Machine-learning estimates, not calculations

We ran ML-predicted r²SCAN+rVV10 on a cubic lithium sulfide (110)/tetragonal PZT 50/50 (110) [perovskite (100)] junction and found that its work of separation W_sep is 0.9 J/m².
When an orthorhombic magnesium germanium nitride (010)/tetragonal zinc thiogallate (100) junction is calculated with ML-predicted r²SCAN+rVV10, the work of separation W_sep is 0.86 J/m².
We ran ML-predicted r²SCAN+rVV10 on R-3m PtCoO2(0001) on Pm-3m HoRh(110) and found that its work of separation W_sep is 5.22 J/m².
We ran ML-predicted r²SCAN+rVV10 on a fcc copper (110)/cubic ytterbium (111) junction and found that its work of separation W_sep is 2.72 J/m².
We ran ML-predicted r²SCAN+rVV10 on a rhombohedral arsenic (0001)/orthorhombic dicobalt silicide (001) junction and found that its work of separation W_sep is 1.56 J/m².
When a tetragonal AlGaAs2 (100) [zincblende (110)]/orthorhombic silver copper sulfide (010) junction is calculated with ML-predicted r²SCAN+rVV10, the work of separation W_sep is 1.17 J/m².
When P-62m TaN(11-20) on P63/mmc Ti(10-10) is calculated with ML-predicted r²SCAN+rVV10, the work of separation W_sep is 5.4 J/m².
We ran ML-predicted r²SCAN+rVV10 on I4/mmm HfH2(101) on Pm-3m TiIr3(100) and found that its work of separation W_sep is 4.48 J/m².
We ran ML-predicted r²SCAN+rVV10 on the CuZn (110)–yttrium orthoaluminate (001) interface (remark: this method failed a lab check: a work of adhesion's change between two substrates) and found that its work of separation W_sep is 1.22 J/m².
When a cubic ZrMo2 (100)/rutile ruthenium dioxide (101) junction is calculated with ML-predicted r²SCAN+rVV10, the work of separation W_sep is 5.19 J/m².
When a CsCl-type TbZn (100)/orthorhombic germanium monosulfide (001) junction is calculated with ML-predicted r²SCAN+rVV10 (remark: this method failed a lab check: work of separation), the work of separation W_sep is 3.5 J/m².
When a rhombohedral diyttrium carbide (10-14)/B2 TbMg (100) junction is calculated with ML-predicted r²SCAN+rVV10, the work of separation W_sep is 2.07 J/m².
We ran ML-predicted r²SCAN+rVV10 on a C15 LuIr2 (100)/tetragonal AlInAs2 (001) [zincblende (100)] junction (remark: this method failed a lab check: work of separation) and found that its work of separation W_sep is 2.31 J/m².
We ran ML-predicted r²SCAN+rVV10 on Fd-3m LaNi2(100) on F-43m AlAs(110) (remark: this method failed a lab check: work of separation) and found that its work of separation W_sep is 1.95 J/m².
When a rhombohedral PtTe (0001)/cubic dysprosium dihydride (111) junction is calculated with ML-predicted r²SCAN+rVV10, the work of separation W_sep is 1.33 J/m².
When an orthorhombic yttrium fluoride (101)/fluorite thorium dioxide (111) junction is calculated with ML-predicted r²SCAN+rVV10, the work of separation W_sep is 1.07 J/m².